Estimates for ideal, clean interfaces

## P63/mmc Nb2AlC(0001) on P63/mmc Os(0001)
ML-predicted r²SCAN+rVV10 results
work of separation: 6 J/m²